## K<sub>3</sub>BiTe<sub>3</sub> (P321, #150), neutral tellurium vacancy defect (Vac<sub>Te</sub>), Te-rich
ML-r²SCAN results
energy of formation: 2.03 eV

## NiIrO4 (Cmmm), neutral O vacancy, O-rich
ML-r²SCAN results
energy of formation: 2.44 eV

## SrAlO(BO<sub>3</sub>) (Pccn, #56), neutral strontium vacancy defect (Vac<sub>Sr</sub>), Sr-rich
ML-r²SCAN results
energy of formation: 10.78 eV

## ZnRh<sub>2</sub>SiS<sub>6</sub> (P2<sub>1</sub>/c, #14), neutral sulfur vacancy defect (Vac<sub>S</sub>), S-rich
ML-r²SCAN results
energy of formation: 2.41 eV

## TmBiTe<sub>3</sub> (P2<sub>1</sub>/m, #11), neutral tellurium vacancy defect (Vac<sub>Te</sub>), Te-rich
ML-r2SCAN+rVV10 results
energy of formation: 1.95 eV

## Zr3Ta2N6 (Fm-3m), neutral N vacancy, N-rich
ML-r²SCAN results
energy of formation: 2.10 eV

## V<sub>3</sub>In<sub>2</sub>O<sub>8</sub> (C2/m, #12), neutral oxygen vacancy defect (Va<sub>O</sub>), O-rich
ML-r²SCAN results
energy of formation: 4.23 eV

## zinc thiogallate (ZnGa<sub>2</sub>S<sub>4</sub>) (Fd-3m, #227), neutral sulfur vacancy defect (Vac<sub>S</sub>), S-rich
ML-r²SCAN results
energy of formation: 2.99 eV

## Ca<sub>4</sub>NH<sub>5</sub> (Immm, #71), neutral nitrogen vacancy defect (Vac<sub>N</sub>), N-rich
ML-r2SCAN+rVV10 results
energy of formation: 3.28 eV

## Zn3NbS4 (P-43m), neutral Zn vacancy, Zn-rich
ML-r²SCAN results
energy of formation: 0.09 eV

## Mo<sub>17</sub>Ni<sub>12</sub> (I-43m, #217), neutral nickel vacancy defect (Vac<sub>Ni</sub>), Ni-rich
ML-r²SCAN results
energy of formation: 1.94 eV

## ZrCoSi (Pnma), neutral Si vacancy, Si-rich
ML-r²SCAN results
energy of formation: 4.08 eV

## Li<sub>5</sub>W<sub>7</sub>N<sub>12</sub> (Pm, #6), neutral nitrogen vacancy defect (Vac<sub>N</sub>), N-rich
ML-r²SCAN results
energy of formation: 1.59 eV

## C16H17NO3S2 (P-1), neutral O vacancy, O-rich
ML-r²SCAN results
energy of formation: 2.13 eV

## TaPtGe (F-43m, #216), neutral platinum vacancy defect (Vac<sub>Pt</sub>), Pt-rich
ML-r²SCAN results
energy of formation: 1.35 eV

## Ca4SiS2 (Cmmm), neutral Ca vacancy, Ca-rich
ML-r²SCAN results
energy of formation: 1.90 eV

## LuPtZr<sub>2</sub>N<sub>2</sub> (P6<sub>3</sub>/mmc, #194), neutral nitrogen vacancy defect (Vac<sub>N</sub>), N-rich
ML-r²SCAN results
energy of formation: 4.15 eV

## AgH<sub>12</sub>WC<sub>2</sub>S<sub>4</sub>N<sub>3</sub> (I-4, #82), neutral hydrogen vacancy defect (Vac<sub>H</sub>), H-rich
ML-r²SCAN results
energy of formation: 1.28 eV

## Sm<sub>2</sub>SiSe (R-3m, #166), neutral selenium vacancy defect (Vac<sub>Se</sub>), Se-rich
ML-r2SCAN+rVV10 results
energy of formation: 4.96 eV

## Cd4ZnSe5 (I-4), neutral Se vacancy, Se-rich
ML-r2SCAN+rVV10 results
energy of formation: 2.91 eV

## Cu3InSe4 (I-42m), neutral In vacancy, In-rich
ML-r²SCAN results
energy of formation: 3.35 eV

## AsNiGa2 (Cmcm), neutral Ni vacancy, Ni-rich
ML-r²SCAN results
energy of formation: 1.04 eV

## Tl<sub>2</sub>BiInCl<sub>6</sub> (R3, #146), neutral chlorine vacancy defect (Vac<sub>Cl</sub>), Cl-rich
ML-r2SCAN+rVV10 results
energy of formation: 2.80 eV

## Sr<sub>3</sub>IrZr<sub>3</sub>O<sub>10</sub> (P4/mmm, #123), neutral zirconium vacancy defect (Vac<sub>Zr</sub>), Zr-rich
ML-r²SCAN results
energy of formation: 8.00 eV

## LiBC4O8 (Pnma), neutral O vacancy, O-rich
ML-r²SCAN results
energy of formation: 3.84 eV

## Fr<sub>2</sub>MnTiS<sub>4</sub> (Fddd, #70), neutral sulfur vacancy defect (Vac<sub>S</sub>), S-rich
ML-r2SCAN+rVV10 results
energy of formation: 4.30 eV

## MnPaU<sub>3</sub>N<sub>8</sub> (I4mm, #107), neutral nitrogen vacancy defect (Vac<sub>N</sub>), N-rich
ML-r²SCAN results
energy of formation: 0.78 eV

## AlZrGeO<sub>4</sub>(AsO<sub>4</sub>) (P3<sub>1</sub>, #144), neutral oxygen vacancy defect (Vac<sub>O</sub>), O-rich
ML-HSE06 results
energy of formation: 2.42 eV

## Ag<sub>3</sub>AlTe<sub>4</sub> (I-42m, #121), neutral tellurium vacancy defect (Vac<sub>Te</sub>), Te-rich
ML-r²SCAN results
energy of formation: 1.03 eV

## MnV<sub>2</sub>SO<sub>7</sub> (P-1, #2), neutral sulfur vacancy defect (Va<sub>S</sub>), S-rich
ML-r2SCAN+U results
energy of formation: 2.93 eV

## Pt<sub>4</sub>YSb<sub>3</sub> (Pm, #6), neutral antimony vacancy defect (Vac<sub>Sb</sub>), Sb-rich
ML-r²SCAN results
energy of formation: 1.29 eV

## NiLaMnNbO<sub>6</sub> (Pc, #7), neutral oxygen vacancy defect (Vac<sub>O</sub>), O-rich
ML-r²SCAN results
energy of formation: 5.50 eV